Approximate values from a learned model (not calculations):

At the ML-r2SCAN+rVV10 level, the Cu(110)/single-layer arsenene contact shows an energy per unit area to separate the interface into unrelaxed slabs of 1.26 J m-2.